# Learned estimates of DFT results (not calculations)

| crystal | symmetry | system | method | remark | result |
|---|---|---|---|---|---|
| glassy yttrium scandium silicon oxide (Sc/(Y+Sc+Si) = 0.16, Si/(Y+Sc+Si) = 0.06) | - | - | ML-r2SCAN | a learned potential made the glass | predicted band gap (tail states included) 4.0 eV |
| Mo3Ga on amorphous HfO2 with 4.5 O/nm² between them | - | - | ML-r2SCAN | a learned potential made the glass | work of separation W$_{sep}$ without relaxation 2.8 J/m² |
| β-AlIn0.25Ga0.75O3/β-AlIn0.5Ga0.5O3 on β-Ga2O3(001) | - | - | an ML model of a dielectric-dependent hybrid+SOC | this method failed a lab check | ΔE$_v$ (β-AlIn$_{0.25}$Ga$_{0.75}$O$_3$ relative to β-AlIn$_{0.5}$Ga$_{0.5}$O$_3$) -0.2 eV |
| InLa$_3$MnS$_7$ | P6$_3$, hexagonal | H interstitial | ML-DD-RSH-CAM | further charges may be stable | (1+/0) thermodynamic transition level above the valence band edge 2.0 eV |
| orthorhombic ZnGeN$_2$ (010) on a tetragonal BaTiO$_3$ (100) substrate, lattice match 3 | - | - | ML-r2SCAN+rVV10 with HSE06 band edges | - | ΔE$_v$ (ZnGeN$_2$ relative to BaTiO$_3$) 0.9 eV |
| ordered AgGa$_{0.5}$Al$_{0.5}$S$_2$ | I$\bar{4}$, tetragonal | Mg atom occupying a Ga lattice site | ML-DD-RSH-CAM | further charges may be stable | (0/1-) thermodynamic transition level above the valence band edge 0.4 eV |
| Au$_3$F$_4$Sn$_2$ (010) surface | C2/c, monoclinic | - | an ML model of the study of adsorption in HSE06 (starting from r2SCAN+rVV10's structures) | - | H adsorption energy (HSE06) -0.1 eV |
| body-centered tetragonal In (001)/cubic SrTe (100) interface | - | - | ML-r2SCAN+rVV10 with HSE06 band edges | this method failed a lab check | Schottky barrier Φ$_n$ 0.9 eV |
| Hf4Mo7SeO32 | P1 | (011) surface | ML-r2SCAN | - | specific surface energy 0.6 J/m² |
| CuNi$_{14}$Pt | Cmmm, orthorhombic | - | ML-r2SCAN | - | plasma frequency ω$_p$ 5.6 eV |
| As$_2$BiO$_6$P | P$\bar{1}$, triclinic | Bi self-interstitial, in the growth limit that most favours this defect | ML-r2SCAN with HSE06 band edges | further charges may be stable | E$_{form}$ (E$_F$ at midgap) 3.1 eV |
| interface of KTaO$_3$ with PbGe$_{0.75}$Ti$_{0.25}$O$_3$, strained to PrGaO$_3$ (001) | - | - | an ML model of a dielectric-dependent hybrid+SOC | this method failed a lab check | ΔE$_v$ (KTaO$_3$ relative to PbTi$_{0.25}$Ge$_{0.75}$O$_3$) -1.2 eV |
| B$_3$Be$_3$MgO$_{18}$P$_3$Ru | P$\bar{6}$c2, hexagonal | - | ML-r2SCAN, quasi-harmonic to first order | - | α$_V$/3 at room temperature (r2SCAN) 2 ppm/K |
| HfRuSi$_2$ | Cmcm, orthorhombic | - | ML-r2SCAN | - | E$_{form}$ -0.7 eV per atom |
| amorphous N73Y27 oxynitride with 65% N | - | - | ML-r2SCAN+rVV10 | a learned potential made the glass | Young's modulus 56 GPa |
| glassy TiSiYO$_x$ (Ti:Si:Y = 50:43:7) | - | - | ML-r2SCAN with HSE06's shift | a learned potential made the glass; this method failed a lab check | predicted optical gap E$_{opt}$ from Tauc extrapolation 4.4 eV |
| Ca$_2$Ge$_3$O$_8$ (001) surface | P2$_1$/c, monoclinic | - | ML-r2SCAN | - | ionization potential (IP) 6.0 eV |
| RhPSe | Pca21 | (010) surface | ML-r2SCAN | - | ionization potential (IP) 5.5 eV |
| amorphous Zr42Ta29Hf29 oxide | - | - | ML-r2SCAN+rVV10 | a learned potential made the glass | mass density ρ$_m$ 7.4 g cm⁻³ |
| monoclinic Ni$_5$Ge$_3$ (100)/cubic NaF (100) interface | - | - | ML-r2SCAN+rVV10 with HSE06 band edges | this method failed a lab check | Schottky barrier Φ$_n$ 3.4 eV |
| Ta$_3$La/Al$_2$O$_3$ gate stack | - | - | ML-r2SCAN | a learned potential made the glass; this method failed a lab check | metal gate effective work function 3.4 eV |
| Ge6H3C3NCl6 | P-1 | - | ML-HSE06 | - | predicted band-gap energy 3.3 eV |
| N$_{15}$Rh$_5$Th$_5$Ti$_{15}$Zr$_4$ | C2/m, monoclinic | neutral Zr monovacancy, Zr-rich conditions | ML-r2SCAN | - | formation energy 3.7 eV |
| interface of β-Ga$_2$O$_3$ with β-Ga$_{0.5}$Al$_{1.5}$O$_3$, strained to β-Al$_{0.5}$In$_{0.25}$Ga$_{1.25}$O$_3$ ($\bar{2}$01) | - | - | an ML model of a dielectric-dependent hybrid+SOC | this method failed a lab check | ΔE$_c$ (β-Al$_{1.5}$Ga$_{0.5}$O$_3$ relative to β-Ga$_2$O$_3$) 1.2 eV |
| AlMg$_2$N$_4$Sb | Pmn2$_1$, orthorhombic | Al-on-Mg antisite | ML-DD-RSH-CAM | further charges may be stable | (1+/0) thermodynamic transition level above the valence band edge 3.8 eV |
| Br$_3$F$_9$PRb$_3$Tl$_6$ | P2$_1$/m, monoclinic | - | ML-r2SCAN+rVV10 | - | effective mass of a hole (m*$_h$) 1.7 m_0 |
| W2CrAl | Immm | - | ML-r2SCAN | - | predicted band-gap energy 0.0 eV |
| Ba7Nb(BO3)6 | R-3 | - | ML-r2SCAN | - | static dielectric constant ε$_0$ 12 |
| BL AlSe | - | - | ML-r2SCAN+rVV10 | this method failed a lab check | separation energy per unit area 0.22 J/m² |
| Re (0001)–NaF (110) interface | - | - | ML-r2SCAN+rVV10 | this method failed a lab check | interface separation energy 0.6 J/m² |
| glassy GaHfBiO$_x$ (Ga:Hf:Bi = 42:41:17) | - | - | ML-r2SCAN+rVV10 | a learned potential made the glass | Young's modulus 105 GPa |
| Ca2Hf6C7 | P-3m1 | - | ML-r2SCAN | - | predicted band-gap energy 0.0 eV |